Estimates, from a fitted model

# ML-estimated minimum direct gap [eV]; ML-estimated band gap E_g [eV]; ML-estimated Debye temperature [K]
Sn₀.₉₅Ge₀.₀₅S, 1.29 1.14 222
H₆C₂SeOBr₂, 3.73 3.25 190
Ag1 Ga1 S1 Te1, 1.68 1.88 205
EuTbNaS3, 1.83 2.08 269
Ba1 Mo1 Nd1 Se3, 1.39 1.11 215
Cd2 Na1 S1 Se3 Tm1, 2.63 2.33 211
Hf3 La2 N6, 1.98 1.97 408
Ba4 O12 Ru3 Y1, 0.84 0.59 361
GaP0.9Bi0.1, 1.70 1.59 382
O10 Pr2 Rb2 Sn3 (I4/mmm), 4.60 3.74 455
F1 N1 Zr1, 3.60 3.14 513
La1 Se6 Y3, 1.56 1.60 246
Ba1 K1 Sm1 Te3, 2.06 2.19 163
C2 Ga1 K2, 3.02 2.53 248
Al₀.₃Ga₀.₇P, 2.47 2.35 457
Ru0.83Co0.17O2 (P42/mnm), 0.41 0.44 536